Within ML-PBEsol, Ir2MgCa4ICl in I4/mcm is found to have a formation energy per atom of -0.84 eV/atom.
NaLiGa2Te2Cl4 in P1 was studied in ML-HSEsol, where its formation energy per atom equals -1.26 eV/atom.
AlLiO3 in C2/m was studied in ML-r2SCAN, where its formation energy per atom equals -2.27 eV/atom.
Within ML-r2SCAN, La2Bi2PdPtO10 in I4/mcm is found to have a formation energy per atom of -1.79 eV/atom.
Within ML-HSE06, VIn6Na9O16 in P2 is found to have a formation energy per atom of -1.74 eV/atom.
Ga8Ni in R-3m was studied in ML-r2SCAN, where its formation energy per atom equals 0.00 eV/atom.
Y6Al2OCl in Fm-3m was studied in ML-r2SCAN, where its formation energy per atom equals -1.17 eV/atom.
Within ML-r²SCAN+rVV10, selenium disulfide in P-1 is found to have a formation energy per atom of 0.07 eV/atom.